amorphous germanium-arsenic-tellurium-selenium (46 at.% Ge, 29 at.% As, 12 at.% Te and 13 at.% Se) was studied in ML-r2SCAN+rVV10 (remark: a learned potential made the glass), where its formation energy equals 0.06 eV/atom.